Approximate values from a learned model for known or invented materials (not first-principles results).

At the ML-r2SCAN+rVV10 level, TaOBrF₂ (#12) shows an electron effective mass m* of 4 m_e.
At the ML-r2SCAN+rVV10 level, Te₁₃H₉BF₂N₂S (#9) shows an electron effective mass m* of 0.7 m_e.
At the ML-r2SCAN, over all directions level, Bi₂SnTe₄ (#166) shows an electron effective mass m* of 0.19 m_e.
At the ML-r2SCAN+rVV10 level, CsMg₂Cd₂Sb₂As (#123) shows an electron effective mass m* of 0.23 m_e.
According to ML-r2SCAN+rVV10, Tl₅InTe₂Br₂O₁₀ (#59) has an electron effective mass m* of 0.6 m_e.
According to ML-r2SCAN+rVV10, MoO₂Cl₂ (#26) has an electron effective mass m* of 2.3 m_e.
According to ML-DFT (r2SCAN), Ca₂Nb₂O₇ (#227) has an electron effective mass m* of 0.7 m_e.
At the ML-r2SCAN+U level, NiMnO₃ (#221) shows an electron effective mass m* of 0.9 m_e.
According to ML-DFT (r2SCAN), Ti₃SnO₈ (#215) has an electron effective mass m* of 2.3 m_e.
According to ML-hybrid DFT (HSE06), SrAl2ThO6 (R32) has an electron effective mass m* of 1.1 m_e.
According to ML-DFT (r2SCAN), Cs₄Li₂Zn₂O₅ (#12) has an electron effective mass m* of 0.4 m_e.
According to ML-DFT (r2SCAN), Na2TlO6F3 (Pbcm) has an electron effective mass m* of 3 m_e.
According to ML-r2SCAN+rVV10, Cs₂BaHf₂Se₆ (#12) has an electron effective mass m* of 0.7 m_e.
At the ML-DFT (r2SCAN) level, Zn₃B₆Mo₂W₅N₈ (#143) shows an electron effective mass m* of 0.5 m_e.
According to ML-DFT (r2SCAN), RbCa₂Mo₂ReO₁₂ (#6) has an electron effective mass m* of 8 m_e.
According to ML-r2SCAN+rVV10, C2H8Ag2N8O8 (C2/c) has an electron effective mass m* of 8 m_e.
According to ML-r2SCAN+rVV10, FrAs2 (C2/m) has an electron effective mass m* of 0.4 m_e.
At the ML-r2SCAN+U level, Na₂Si₂O₅ (#87) shows an electron effective mass m* of 0.5 m_e.
At the ML-DFT (r2SCAN) level, ScHfVO₆ (#143) shows an electron effective mass m* of 7 m_e.
At the ML-r2SCAN+rVV10 level, Rb₂SrMnSnTe₄ (#2) shows an electron effective mass m* of 1.3 m_e.
According to ML-r2SCAN+rVV10, LiTlTcF₆ (#163) has an electron effective mass m* of 36 m_e.
According to ML-r2SCAN+rVV10, Sr3In2As4 (P21/c) has an electron effective mass m* of 0.15 m_e.
According to ML-r2SCAN+U, CaPtI₆ (#166) has an electron effective mass m* of 0.7 m_e.
According to ML-DFT (r2SCAN), C₁₉H₁₆ClNO (#146) has an electron effective mass m* of 7 m_e.